* Nb2Ir2GaSb in I-42d, at 300 K: ML-r2SCAN isotopically pure lattice thermal conductivity 19.0 W/mK
* AuInSiTe4 in P21, temperature: 300: ML-r2SCAN direction-averaged phonon thermal conductivity of the isotopically pure crystal at 300 K from the Boltzmann transport equation with r2SCAN 0.64 W/mK
* rhombohedral STe2Y2 in #166, at 300 kelvin: ML-r2SCAN isotopically pure lattice thermal conductivity 3.8 W/mK
* monoclinic AgAlMgS3 in #9, at 300 kelvin: ML-r2SCAN+rVV10 isotopically pure lattice thermal conductivity 1.73 W/mK
* orthorhombic AlNaSe2 in #70, at 300 kelvin: ML-r2SCAN+rVV10 isotopically pure lattice thermal conductivity 1.00 W/mK
* hexagonal Mo2SSe3 in #194, temperature: 300: ML-r2SCAN+rVV10 direction-averaged phonon thermal conductivity of the isotopically pure crystal at 300 K from the Boltzmann transport equation with r2SCAN 39 W/mK
* monoclinic In3MgO17Pu4V in #4, at 300 kelvin: ML-r2SCAN+U isotopically pure lattice thermal conductivity 3.3 W/mK
* tetragonal CdMgP4Si2 in #82: ML-r2SCAN direction-averaged phonon thermal conductivity of the isotopically pure crystal at 300 K from the Boltzmann transport equation with r2SCAN 14.1 W/mK
* tetragonal BaCdHg2S9Zn5 in #121, temperature: 300: ML-r2SCAN direction-averaged phonon thermal conductivity of the isotopically pure crystal at 300 K from the Boltzmann transport equation with r2SCAN 1.41 W/mK
* orthorhombic H2Li2O5W in #26, temperature: 300: ML-r2SCAN direction-averaged phonon thermal conductivity of the isotopically pure crystal at 300 K from the Boltzmann transport equation with r2SCAN 2.72 W/mK
* LiKO in I4/mmm: ML-r2SCAN direction-averaged phonon thermal conductivity of the isotopically pure crystal at 300 K from the Boltzmann transport equation with r2SCAN 4.3 W/mK
* trigonal FeO6SbTa in #147, at 300 kelvin: ML-r2SCAN+U isotopically pure lattice thermal conductivity 7.3 W/mK
* monoclinic Cs2O12Pu3Th in #12, at 300 kelvin: ML-r2SCAN isotopically pure lattice thermal conductivity 2.10 W/mK
* kesterite Ag2S4SiZn: ML-r2SCAN+rVV10 direction-averaged phonon thermal conductivity of the isotopically pure crystal at 300 K from the Boltzmann transport equation with r2SCAN 0.72 W/mK
* rhombohedral Al5Ga3O12 in #146, temperature: 300: ML-r2SCAN direction-averaged phonon thermal conductivity of the isotopically pure crystal at 300 K from the Boltzmann transport equation with r2SCAN 15.3 W/mK
* CuAg2AuSe2 in Imma, at 300 K: ML-r2SCAN isotopically pure lattice thermal conductivity 0.58 W/mK